A fitted model's guesses for real and hypothetical materials (not first-principles results).

ML-r2SCAN+rVV10 run on Nb2CSe2 (P3m1) finished: predicted band gap = 0.00 eV
ML-r2SCAN run on HfLaF₇ (P222) finished: mean lattice thermal conductivity with one isotope of each element at 300 K by the Boltzmann equation in r2SCAN = 1.13 W/(m K)